Compound, Symmetry, Method, B0 [GPa]
orthorhombic V6ZnP4, "Amm2, orthorhombic", ML-DFT (r2SCAN), 154
KTc3As2, C2/m, ML-DFT (r2SCAN), 55